Values estimated by a neural network for materials that may not exist (not first-principles results)

Crystal  Symmetry  System  Method  Result
Ra3SrCu8Sb6As2  P63/mmc  (10-11) facet  ML-RPBE  adsorption energy of H by RPBE 0.0 eV
Na4Nb4O13  F-43m  (110) facet  ML-RPBE  adsorption energy of Cl by RPBE -0.3 eV
O8Sc33N30  P-1  (001) facet  an ML model of the study of adsorption in HSE06+D4 (starting from r2SCAN's structures)  adsorption energy of OH by HSE06+D4 0.3 eV
Gd2TeO6  P-1  (1-10) facet  an ML model of the study of adsorption in HSE06 (starting from r2SCAN's structures)  adsorption energy of H by HSE06 -1.1 eV
Fe2Ir3  R-3m  (0001) facet  ML-r2SCAN meta-GGA  adsorption energy of O by r2SCAN 0.8 eV
TiTaPdAu  Cmmm  (100) facet  an ML model of the study of adsorption in HSE06+D4 (starting from r2SCAN's structures)  adsorption energy of H by HSE06+D4 -1.0 eV
Co6GeSi  P4/mmm  (101) facet  an ML model of the study of adsorption in HSE06 (starting from r2SCAN+rVV10's structures)  adsorption energy of O by HSE06 0.0 eV
Pd4ZnAs  Pnma  (114) facet  ML-r2SCAN meta-GGA  adsorption energy of S by r2SCAN -1.3 eV
Ga2VO4(AsO4)  I-4m2  (100) surface  an ML model of the study of adsorption in HSE06 (starting from r2SCAN's structures)  adsorption energy of OH by HSE06 2.2 eV
Mn3Mg  P42/mmc  (101) surface  an ML model of the study of adsorption in HSE06+D4 (starting from r2SCAN's structures)  adsorption energy of H by HSE06+D4 -0.8 eV
LaPdBi  P63/mmc  (20-23) surface  ML-RPBE  adsorption energy of CO by RPBE -1.0 eV
Bi2SeS2  R-3m  (10-14) facet  an ML model of the study of adsorption in HSE06+D4 (starting from r2SCAN+rVV10's structures)  adsorption energy of CO by HSE06+D4 -0.3 eV
Ca2In3Ga  P3m1  (0001) surface  ML-RPBE  adsorption energy of CO by RPBE -0.6 eV
DyRhGe  Pnma  (101) facet  ML-r2SCAN meta-GGA  adsorption energy of H2O by r2SCAN -1.0 eV
La4Ni2Ga5  P2/m  (10-3) facet  an ML model of the study of adsorption in HSE06 (starting from r2SCAN's structures)  adsorption energy of H by HSE06 -0.7 eV
Dy4S3Br  P63/mmc  (11-21) facet  an ML model of the study of adsorption in HSE06 (starting from r2SCAN's structures)  adsorption energy of F by HSE06 -3.1 eV
Zr5Te4  I4/m  (110) facet  ML-RPBE  adsorption energy of OH by RPBE -1.3 eV
Ag2BeSiO4  C2221  (101) surface  ML-RPBE  adsorption energy of Cl by RPBE 0.0 eV
HoFe2Sn  I4/mmm  (112) surface  an ML model of the study of adsorption in HSE06 (starting from r2SCAN's structures)  adsorption energy of H by HSE06 -0.9 eV
In13Cu15Be5  Cm  (001) facet  an ML model of the study of adsorption in HSE06+D4 (starting from r2SCAN's structures)  adsorption energy of O by HSE06+D4 0.2 eV
MgCoO2  R-3m  (10-14) facet  ML-BEEF-vdW, on RPBE's structures  adsorption energy of H by BEEF-vdW 0.8 eV
Zn2ScSbO6  R3  (10-11) facet  an ML model of the study of adsorption in HSE06+D4 (starting from r2SCAN's structures)  adsorption energy of F by HSE06+D4 0.7 eV
W15Se19  R-3c  (10-14) facet  ML-r2SCAN meta-GGA  adsorption energy of S by r2SCAN -0.3 eV
Pr2MgGe2  P4/mbm  (211) surface  an ML model of the study of adsorption in HSE06+D4 (starting from r2SCAN's structures)  adsorption energy of H by HSE06+D4 -1.0 eV